Every entry in this file is a machine-learned estimate of what the listed functional would return, not a calculated or measured result. Some random noise has been added.

Within ML-predicted r²SCAN, the best-site segregation energy for an interface between PdSi and Ge(001) containing the W_i defect (remark: an idealized interface) comes to about -2.3 eV.
Q: What is the ML-predicted r²SCAN segregation energy (final minus initial energy as the dopant leaves the semiconductor interior for the best interface site) for an extra chromium atom between lattice sites at the buried interface of Nb3Au2-covered Ge(111) (remark: an idealized interface)? A: -2.4 eV.
What does ML-predicted r²SCAN give for the segregation energy of zinc occupying one Si site in the interfacial region of Nb/Si(001) (remark: an idealized interface)? -1.8 eV.
The interfacial dopant segregation energy that ML-predicted r²SCAN assigns to the Bi_Si substitutional defect at the interface of a-Y0.6B0.4O1.5 on Si(001) (remark: an idealized interface; a learned potential made the glass) is -0.50 eV.
Here the dopant segregation energy (best interface site relative to the semiconductor interior, negative if the interface is preferred) for the gallium-on-Si substitution at the interface that Si(001) forms with TiGa3 (remark: an idealized interface) is given by ML-predicted r²SCAN as -0.9 eV.
Q: What is the ML-predicted r²SCAN segregation energy for the fluorine interstitial at the junction of a-CaO and Si(001) (remark: an idealized interface; a learned potential made the glass)? A: -1.4 eV.
The value we adopt for the ML-predicted r²SCAN best-site segregation energy of the carbon interstitial at the Ge(111) face beneath a layer of PtSi (remark: an idealized interface) is about -1.4 eV.
What does ML-predicted r²SCAN give for the dopant segregation energy of the ZrSi2/Ge(111) heterointerface hosting the Zn_i defect (remark: an idealized interface)? -2.34 eV.
In ML-predicted r²SCAN, the interfacial segregation energy (energy at the preferred interface site, taking the semiconductor interior as zero) associated with a substitutional selenium atom located at the SiGe(001)/VSi2 (CrSi2 type) boundary (remark: an idealized interface) is about -2.1 eV.
The predicted dopant segregation energy for a single tantalum interstitial at the interface that Ge(110) forms with Lu3Si5 (remark: an idealized interface), using ML-predicted r²SCAN, is -1.88 eV.
The short answer is that the ML-predicted r²SCAN segregation energy (best interface site versus semiconductor bulk, negative values favour pile-up) for ScAl3 on SiGe(001) with oxygen at an interstitial site at the interface (remark: an idealized interface) is about -1.83 eV.
The bulk-to-interface segregation energy obtained with ML-predicted r²SCAN for substitutional aluminum on the Si site at the boundary between Si(111) and a film of Er (remark: an idealized interface) is -0.7 eV.
The table lists the ML-predicted r²SCAN interface segregation energy (lowest-energy interface site minus semiconductor bulk site) for the Hf5Si3 (Mn5Si3 type)/SiGe(110) interface with one bismuth atom in place of a host Si atom (remark: an idealized interface) as -0.9 eV.
ML-predicted r²SCAN predicts the bulk-to-interface transfer energy (dopant energy at the best interface site minus that in the semiconductor) for a single indium atom replacing Si at the plane of contact between Ga and SiGe(001) (remark: an idealized interface) to be about -0.2 eV.
For an interstitial cobalt atom at the plane of contact between Au and Si(110) (remark: an idealized interface), we find the ML-predicted r²SCAN solute segregation energy (energy with the dopant at its preferred interface site less that with it in the semiconductor) to be -1.1 eV.
Method: ML-predicted r²SCAN; property: minimum segregation energy (interface minus semiconductor interior, at the most favourable site); structure: an interface between YNi and Ge(110) containing the selenium-on-Ge substitution (remark: an idealized interface); value: -3.4 eV.
Note that the ML-predicted r²SCAN interfacial dopant segregation energy for one indium atom in place of a host Si atom placed at the Sc (hcp)-on-Si(001) interface (remark: an idealized interface) is -1.81 eV.
